Within ML-r2SCAN, LiCd2AlSe4 (space group I-4) is found to have an E_g (r2SCAN, no SOC) of 2.2 eV. Sr3In2ZrO8 (space group P-3m1) was studied in ML-r2SCAN + spin-orbit coupling, where its linear-in-k valence-band spin-splitting parameter equals 0.000 eV Å. AgV2S4 (space group F-43m) was studied in ML-r2SCAN, where its theoretical density equals 4.3 g cm⁻³. Co3Ir (space group P4/mmm) was studied in ML-r2SCAN, where its cohesive energy per atom equals 5.3 eV/atom.